GaP₀.₇₅As₀.₂₅/ZnSe₀.₁₈₇₅S₀.₈₁₂₅ heterojunction on a (001) GaAs substrate
functional: ML-HSE06 + spin-orbit coupling
remark: this method failed a lab check
E_v(GaAs₀.₂₅P₀.₇₅) - E_v(ZnS₀.₈₁₂₅Se₀.₁₈₇₅): 0.97 eV

CdTe₀.₃₁₂₅S₀.₆₈₇₅/GaSb₀.₇₅P₀.₂₅ heterojunction on a (001) InAs substrate
functional: ML-HSE06 + spin-orbit coupling
remark: this method failed a lab check
E_v(CdS₀.₆₈₇₅Te₀.₃₁₂₅) - E_v(GaP₀.₂₅Sb₀.₇₅): -1.11 eV

InSb₀.₁₂₅As₀.₈₇₅/AlSb₀.₆₈₇₅As₀.₃₁₂₅ heterojunction on a (110) InAs substrate
functional: ML-HSE06 + spin-orbit coupling
remark: this method failed a lab check
E_v(InAs₀.₈₇₅Sb₀.₁₂₅) - E_v(AlAs₀.₃₁₂₅Sb₀.₆₈₇₅): 0.08 eV

In₀.₀₆₂₅Al₀.₅Ga₀.₄₃₇₅As₀.₈₇₅P₀.₁₂₅/In₀.₆₂₅Al₀.₃₁₂₅Ga₀.₀₆₂₅As₀.₁₈₇₅P₀.₈₁₂₅ heterojunction on a (110) GaAs substrate
functional: ML-HSE06 + spin-orbit coupling
remark: this method failed a lab check
E_v(In₀.₀₆₂₅Al₀.₅Ga₀.₄₃₇₅As₀.₈₇₅P₀.₁₂₅) - E_v(In₀.₆₂₅Al₀.₃₁₂₅Ga₀.₀₆₂₅As₀.₁₈₇₅P₀.₈₁₂₅): 0.11 eV

Ga₀.₄₃₇₅In₀.₅₆₂₅As/Al₀.₂₅In₀.₇₅As heterojunction on a (110) In₀.₃₁₂₅Al₀.₆₈₇₅As substrate
functional: ML-HSE06 + spin-orbit coupling
remark: this method failed a lab check
E_v(In₀.₅₆₂₅Ga₀.₄₃₇₅As) - E_v(In₀.₇₅Al₀.₂₅As): 0.05 eV

In₀.₃₇₅Al₀.₃₁₂₅Ga₀.₃₁₂₅Sb/Al₀.₆₂₅In₀.₃₇₅Sb heterojunction on a (001) InAs substrate
functional: ML-HSE06 + spin-orbit coupling
remark: this method failed a lab check
E_v(In₀.₃₇₅Al₀.₃₁₂₅Ga₀.₃₁₂₅Sb) - E_v(In₀.₃₇₅Al₀.₆₂₅Sb): 0.14 eV

In₀.₀₆₂₅Al₀.₁₈₇₅Ga₀.₇₅P/Sn₀.₀₃₁₂₅Ge₀.₉₆₈₇₅ heterojunction on a (001) Ge substrate
functional: ML-HSE06 + spin-orbit coupling
remark: this method failed a lab check
E_v(In₀.₀₆₂₅Al₀.₁₈₇₅Ga₀.₇₅P) - E_v(Ge₀.₉₆₈₇₅Sn₀.₀₃₁₂₅): -0.99 eV

AlSb₀.₉₃₇₅P₀.₀₆₂₅/gallium antimonide heterojunction on a (001) CdTe substrate
functional: ML-HSE06 + spin-orbit coupling
remark: this method failed a lab check
E_v(AlP₀.₀₆₂₅Sb₀.₉₃₇₅) - E_v(GaSb): -0.47 eV